# Surrogate-model predictions for known or invented materials (not calculations)

trigonal KBaMn₄H₈ in P3̄m1
functional: ML-r2SCAN
ΔEf: -0.21 eV atom⁻¹

monoclinic CaMg₃Zn₂Bi₄ in C2/m
functional: ML-r2SCAN+rVV10
ΔEf: -0.32 eV atom⁻¹

triclinic Y₄Ti₃O₁₂ in P1̄
functional: ML-r2SCAN
ΔEf: -3.67 eV atom⁻¹

orthorhombic Sr₂₃MgHf₄O₃₂ in Amm2
functional: ML-r2SCAN0
ΔEf: -3.16 eV atom⁻¹

monoclinic Pr₆In₁₁NbO₂₈ in C2
functional: ML-r2SCAN
ΔEf: -2.51 eV atom⁻¹

tetragonal Ba₂Mg₄Zn₃In in P4̄m2
functional: ML-r2SCAN
ΔEf: -0.17 eV atom⁻¹

CdGa2Se4 in I-42m
functional: ML-r2SCAN
ΔEf: -0.73 eV atom⁻¹

orthorhombic PaTi₂O₂N₃ in Cmcm
functional: ML-HSE06
ΔEf: -2.31 eV atom⁻¹

monoclinic Co₂Se₃ in C2/m
functional: ML-r2SCAN
ΔEf: -0.27 eV atom⁻¹

tetragonal Sc₂Ag₃Ga₅ in P4/mbm
functional: ML-r2SCAN
ΔEf: -0.29 eV atom⁻¹

Ti4Pt5Au in P4/m
functional: ML-r2SCAN
ΔEf: -0.89 eV atom⁻¹

monoclinic InAg₂BiPb₂S₈ in P2₁/c
functional: ML-r2SCAN+rVV10
ΔEf: -0.39 eV atom⁻¹

orthorhombic Ni₃ZnO₄ in Pmn2₁
functional: ML-r2SCAN+rVV10
ΔEf: -1.22 eV atom⁻¹

Y2CS in P63/mmc
functional: ML-r2SCAN
ΔEf: -1.51 eV atom⁻¹

tetragonal Ir₄Au₄Cu in I4/mmm
functional: ML-r2SCAN
ΔEf: 0.16 eV atom⁻¹

hexagonal Pa₉Ta₂SiMoN₁₄ in P6̄2m
functional: ML-r2SCAN
ΔEf: -1.66 eV atom⁻¹

tetragonal CaB₃Te in I4/mmm
functional: ML-r2SCAN+rVV10
ΔEf: -0.54 eV atom⁻¹

monoclinic ScAgH₆ in C2/m
functional: ML-r2SCAN
ΔEf: -0.13 eV atom⁻¹

triclinic MgBe₁₄Si₄Sb₄P₆ in P1̄
functional: ML-r2SCANh
ΔEf: -0.16 eV atom⁻¹

trigonal TmYO₂Cl₂ in P3m1
functional: ML-r2SCAN
ΔEf: -3.45 eV atom⁻¹

rhombohedral CaYMgCu₂Si in R3m
functional: ML-r2SCAN
ΔEf: -0.32 eV atom⁻¹

Gd4GaSi3 in Pmm2
functional: ML-PBEsol
ΔEf: -0.80 eV atom⁻¹

monoclinic Nb₂Hg₄Te₃Se₅S in Pm
functional: ML-r2SCAN+rVV10
ΔEf: -0.42 eV atom⁻¹

monoclinic LiMg₂SbP in Cm
functional: ML-r2SCAN
ΔEf: -0.63 eV atom⁻¹